Task: estimate the ML-r2SCAN with hybrid band edges result for an a-Y0.7P0.3O1.8/AlGaAs2 stack (remark: a learned potential made the glass; this method failed a lab check).
Answer: conduction band discontinuity (Y0.7P0.3O1.8 relative to AlGaAs2) 1.94 eV

Task: estimate the ML-r2SCAN with hybrid band edges result for amorphous Ga0.8In0.2O1.5 on Si (remark: a learned potential made the glass; this method failed a lab check).
Answer: conduction band discontinuity (Ga0.8In0.2O1.5 relative to Si) -0.93 eV

Task: estimate the ML-r2SCAN with hybrid band edges result for an a-Nb2O5/Si stack (remark: a learned potential made the glass; this method failed a lab check).
Answer: conduction band discontinuity (Nb2O5 relative to Si) 0.17 eV

Q: What does ML-r2SCAN with hybrid band edges give for an a-Er0.6Si0.4O1.7/1L WSe2 stack (remark: a learned potential made the glass; this method failed a lab check; 4f levels left out)?
A: The conduction band discontinuity (Er0.6Si0.4O1.7 relative to WSe2) is 2.22 eV.

Q: What does ML-r2SCAN with hybrid band edges give for an a-Si0.8Cu0.2O1.8/1L WSe2 stack (remark: a learned potential made the glass; this method failed a lab check)?
A: The conduction band discontinuity (Si0.8Cu0.2O1.8 relative to WSe2) is 1.32 eV.

Q: What does ML-r2SCAN with hybrid band edges give for amorphous Tm2Hf2O7 on GaN (remark: a learned potential made the glass; this method failed a lab check; 4f levels left out)?
A: The conduction band discontinuity (Tm2Hf2O7 relative to GaN) is 1.73 eV.

Q: What does ML-r2SCAN with hybrid band edges give for an a-Ta0.7Zr0.3O2.35/GaN stack (remark: a learned potential made the glass; this method failed a lab check)?
A: The conduction band discontinuity (Ta0.7Zr0.3O2.35 relative to GaN) is 1.31 eV.

Task: estimate the ML-r2SCAN with hybrid band edges result for an a-Nb0.6N0.4O2.5/SiGe stack (remark: a learned potential made the glass; this method failed a lab check).
Answer: conduction band discontinuity (Nb0.6N0.4O2.5 relative to SiGe) 0.49 eV

Task: estimate the ML-r2SCAN with hybrid band edges result for an a-GeMgO3/1L WSe2 stack (remark: a learned potential made the glass; this method failed a lab check).
Answer: conduction band discontinuity (GeMgO3 relative to WSe2) 0.78 eV

Q: What does ML-r2SCAN with hybrid band edges give for an a-Sr0.6Ca0.4O/4H-SiC stack (remark: a learned potential made the glass; this method failed a lab check)?
A: The conduction band discontinuity (Sr0.6Ca0.4O1 relative to 4H-SiC) is -0.68 eV.

Q: What does ML-r2SCAN with hybrid band edges give for an a-Zn0.6Y0.4O1.2/GaN stack (remark: a learned potential made the glass; this method failed a lab check)?
A: The conduction band discontinuity (Zn0.6Y0.4O1.2 relative to GaN) is 0.13 eV.

Q: What does ML-r2SCAN with hybrid band edges give for an a-Mg0.6Nb0.4O1.6/GaN stack (remark: a learned potential made the glass; this method failed a lab check)?
A: The conduction band discontinuity (Mg0.6Nb0.4O1.6 relative to GaN) is 1.16 eV.

Q: What does ML-r2SCAN with hybrid band edges give for an a-Tm0.6Nb0.4O1.9/InGaSb2 stack (remark: a learned potential made the glass; this method failed a lab check; 4f levels left out)?
A: The conduction band discontinuity (Tm0.6Nb0.4O1.9 relative to InGaSb2) is 2.16 eV.

Q: What does ML-r2SCAN with hybrid band edges give for amorphous La0.7Si0.3O1.65 on Ge (remark: a learned potential made the glass; this method failed a lab check)?
A: The conduction band discontinuity (La0.7Si0.3O1.65 relative to Ge) is 3.24 eV.

Q: What does ML-r2SCAN with hybrid band edges give for amorphous NbScO4 on monolayer WSe2 (remark: a learned potential made the glass; this method failed a lab check)?
A: The conduction band discontinuity (NbScO4 relative to WSe2) is 0.30 eV.

Task: estimate the ML-r2SCAN with hybrid band edges result for an a-Zr3N4/1L MoS2 stack (remark: a learned potential made the glass; this method failed a lab check).
Answer: conduction band discontinuity (Zr3N4 relative to MoS2) 0.96 eV

Q: What does ML-r2SCAN with hybrid band edges give for an a-Hf0.5Sc0.5O1.5N0.17/InAlAs2 stack (remark: a learned potential made the glass; this method failed a lab check)?
A: The conduction band discontinuity (Hf0.5Sc0.5O1.5N0.17 relative to InAlAs2) is 1.68 eV.

Task: estimate the ML-r2SCAN with hybrid band edges result for amorphous Ta0.9Al0.1O1.75N0.44 on 4H-SiC (remark: a learned potential made the glass; this method failed a lab check).
Answer: conduction band discontinuity (Ta0.9Al0.1O1.75N0.44 relative to 4H-SiC) -0.08 eV

Q: What does ML-r2SCAN with hybrid band edges give for an a-ZnO/InGaAs2 stack (remark: a learned potential made the glass; this method failed a lab check)?
A: The conduction band discontinuity (ZnO relative to InGaAs2) is 0.27 eV.

Q: What does ML-r2SCAN with hybrid band edges give for amorphous V0.9B0.1O2.4 on 4H-SiC (remark: a learned potential made the glass; this method failed a lab check)?
A: The conduction band discontinuity (V0.9B0.1O2.4 relative to 4H-SiC) is -0.07 eV.

Task: estimate the ML-r2SCAN with hybrid band edges result for an a-Nb0.6Ge0.4O2.3/GaN stack (remark: a learned potential made the glass; this method failed a lab check).
Answer: conduction band discontinuity (Nb0.6Ge0.4O2.3 relative to GaN) 1.10 eV

Task: estimate the ML-r2SCAN with hybrid band edges result for an a-Hf0.9Ca0.1O1.9/GaN stack (remark: a learned potential made the glass; this method failed a lab check).
Answer: conduction band discontinuity (Hf0.9Ca0.1O1.9 relative to GaN) 1.93 eV

Task: estimate the ML-r2SCAN with hybrid band edges result for an a-Al0.6P0.4O1.16N0.5/GaAs stack (remark: a learned potential made the glass; this method failed a lab check).
Answer: conduction band discontinuity (Al0.6P0.4O1.16N0.5 relative to GaAs) 2.91 eV

Task: estimate the ML-r2SCAN with hybrid band edges result for an a-AlN/GaP stack (remark: a learned potential made the glass; this method failed a lab check).
Answer: conduction band discontinuity (AlN relative to GaP) 0.63 eV